Machine-learning estimates, not calculations

| Compound | Symmetry | Case | Theory | Result |
|---|---|---|---|---|
| wurtzite GaN | P63mc | W on Ga's site next to Y on Ga's site | ML-predicted HSE06 | binding energy (positive if they attract) (between neutral defects) 0.22 eV |
| alpha-Al2O3 | - | Br_O substitutional defect immediately neighbouring the O vacancy | ML-predicted HSE06 | binding energy of the pair in charge state -3 1.83 eV |
| monoclinic ZrO2 | P21/c | Ba on Zr's site next to Na on Zr's site | surrogate HSE06 | binding energy (positive if they attract) (between neutral defects) 2.39 eV |
| bulk hexagonal BN | - | Ag at a site normally held by B and Ga substituting for B side by side | ML-predicted HSE06 | pair binding energy (Ag_B(0) + Ga_B(0) → Ag_B–Ga_B(0)) 0.72 eV |
| 4H-SiC | - | interstitial Fe next to interstitial Si | ML-estimated HSE06 | pair binding energy at total charge +2 0.91 eV |
| rutile GeO2 | - | nearest-neighbor pair of Sc on the Ge site and Mn replacing a Ge atom | ML-predicted HSE06 | fixed-charge binding energy for Mn_Ge(+1) + Sc_Ge(0) → Mn_Ge–Sc_Ge(+1) 1 eV |
| m-HfO2 | - | In_Hf-Nb_Hf pair | ML-predicted HSE06 | charge-conserving binding energy for In_Hf(-1) + Nb_Hf(+1) → In_Hf–Nb_Hf(0) 0.34 eV |
| germanium | - | interstitial sodium beside interstitial cobalt | ML-estimated HSE06 | binding energy of the complex formed via Co_i(+1) + Na_i(+1) + 2 e⁻ → Co_i–Na_i(0) 0.03 eV |
| Hf0.5Zr0.5O2 in hafnia's polar orthorhombic form, with Hf and Zr in alternate (001) planes | - | substitutional antimony on the hafnium sublattice paired with interstitial oxygen | ML-predicted HSE06 | binding energy (positive if they attract) (Sb_Hf(-1) + O_i(-2) → Sb_Hf–O_i(-3)) 0.34 eV |
| β-Ga2O3 | - | extra, interstitial Cu atom next to an extra, interstitial H atom | ML-HSE06 | complex binding energy, Cu_i(+2) + H_i(+1) → Cu_i–H_i(+3) -0.62 eV |
| zinc-blende GaAs | - | missing Ga atom beside Ta on the Ga site | ML-estimated HSE06 | binding energy (positive if they attract) (Ta_Ga(+2) + v_Ga(-1) → Ta_Ga–v_Ga(+1)) 0.9 eV |
| zinc-blende SiGe | - | H interstitial paired with one Cr atom in an interstitial position at nearest-neighbour distance, an ordered alloy | ML-predicted HSE06 | binding energy, neutral complex from neutral partners 1.75 eV |
| bixbyite In2O3 | - | F on O's site next to Nb on In's site | ML-HSE06 | fixed-charge binding energy for F_O(+1) + Nb_In(+2) → F_O–Nb_In(+3) -0.78 eV |
| diamond cubic Si | Fd-3m | interstitial N next to interstitial vanadium (V, which isn't a vacancy) | surrogate HSE | association energy (energy released on pairing) for neutral pair from neutral constituents 2.41 eV |